Machine-learning estimates, not calculations

crystal & symmetry & system & functional & result \\
\hline
monoclinic HfO2 & P21/c & single Fe atom replacing Hf next to one Be atom in an interstitial position & estimated HSE06 & binding energy associated with Fe_Hf(0) + Be_i(+2) → Fe_Hf–Be_i(+2) 0.47 eV \\
α-Al2O3 & R-3c & complex of Ca substituting for Al and Li replacing an Al atom & ML-estimated HSE06 & binding energy of the complex formed via Ca_Al(-1) + Li_Al(-1) → Ca_Al–Li_Al(-2) 0.25 eV \\
silicon & - & O_Si substitution paired with substitutional Pt on the Si sublattice & estimated HSE06 & binding energy (positive if they attract) (between neutral defects) 1.95 eV \\
molybdenite (MoS2) & P63/mmc & Hf on the Mo sublattice in the first coordination shell of Mo at a site normally held by S & ML-estimated HSE06 & binding energy evaluated at mid-gap 1 eV \\
4H-SiC & P63mc & nearest-neighbour configuration of a single Ta atom replacing Si and Cl at a site normally held by C & surrogate HSE06 & binding energy at E_F = mid-gap 0.61 eV \\